Surrogate-model predictions

## cubic Ti2C(110) grown on orthorhombic Fe3Al2Si4(010)
ML-estimated r²SCAN+rVV10 results
work of separation per unit area: 4.31 J/m2

## cubic ZrW2(100) grown on orthorhombic ZrSi2(010)
ML-estimated r²SCAN+rVV10 results
work of separation per unit area: 5.34 J/m2

## cubic RbCl(100) grown on tetragonal Ba2ZnN2(001)
ML-estimated r²SCAN+rVV10 results
work of separation per unit area: 0.31 J/m2

## hexagonal Hf5Si3(10-10) grown on cubic ThN(111)
ML-estimated r²SCAN+rVV10 results
work of separation per unit area: 2.93 J/m2

## Fm-3m Ca(111) on Pm-3m YbIn(100)
ML-estimated r²SCAN+rVV10 results
work of separation per unit area: 1.89 J/m2

## P6/mmm YSi2(11-20) on I222 Ag2BaSnS4(100)
ML-estimated r²SCAN+rVV10 results
remark: this method failed a lab check: work of separation
work of separation per unit area: 0.99 J/m2

## cubic Al(100) grown on monoclinic AlWO4(20-1)
ML-estimated r²SCAN+rVV10 results
remark: this method failed a lab check: work of separation
work of separation per unit area: 1.46 J/m2

## cubic CoAl(110) grown on cubic ScS(100)
ML-estimated r²SCAN+rVV10 results
work of separation per unit area: 1.83 J/m2